{"formula": "SmIrGe", "sg": "I4/mmm", "xc": "ML-r²SCAN", "formation enthalpy [eV per atom]": -0.94}
{"formula": "Ti₃Nb₂Ge", "sg": "P4/mmm", "xc": "ML-r²SCAN", "formation enthalpy [eV per atom]": -0.22}
{"formula": "Nb11BPdS", "sg": "Immm", "xc": "ML-r²SCAN", "formation enthalpy [eV per atom]": -0.28}
{"formula": "ordered Ba₀.₅Sr₀.₂₅Ca₀.₂₅S", "sg": "P2/m", "xc": "ML-r2SCAN+rVV10", "formation enthalpy [eV per atom]": -2.43}
{"formula": "ScHgGaTiO₆", "sg": "Pc", "xc": "ML-r2SCANh", "formation enthalpy [eV per atom]": -2.55}
{"formula": "Mg7Mn", "sg": "P-6m2", "xc": "ML-r²SCAN", "formation enthalpy [eV per atom]": 0.07}
{"formula": "Rh₃SnPd₂", "sg": "P4/mmm", "xc": "ML-r²SCAN", "formation enthalpy [eV per atom]": -0.13}
{"formula": "SrCa₃Al₃Cd₂Si₃P₃", "sg": "P1̄", "xc": "ML-r²SCAN", "formation enthalpy [eV per atom]": -0.68}
{"formula": "barium indium tantalate", "sg": "Pmm2", "xc": "ML-r2SCAN+U", "formation enthalpy [eV per atom]": -3.03}
{"formula": "Sr₂AlSbSe₅", "sg": "Cmc2₁", "xc": "ML-r2SCAN+rVV10", "formation enthalpy [eV per atom]": -1.44}
{"formula": "Sb₂MoO₆F₃", "sg": "P2₁", "xc": "ML-r2SCAN+rVV10", "formation enthalpy [eV per atom]": -1.98}
{"formula": "ordered Hf₂NiSb₀.₅P₀.₅", "sg": "Pm", "xc": "ML-r²SCAN", "formation enthalpy [eV per atom]": -0.79}